a TiAl3(101) contact to ferroelectric orthorhombic HfO2(100) was studied in ML-r2SCAN+rVV10 with HSE06 band edges (remark: this method failed a lab check), where its n-type SBH equals 1.43 eV.